# Predictions of a model fitted to DFT (not calculations)

1. amorphous Si19Mg13Se68: ML-r2SCAN with HSE06's shift (remark: a learned potential made the glass; this method failed a lab check) predicted Tauc gap 2.37 eV
2. a-Si$_{0.89}$Li$_{0.11}$O$_{1.835}$: ML-r2SCAN with HSE06's shift (remark: a learned potential made the glass; this method failed a lab check) predicted Tauc gap 7.57 eV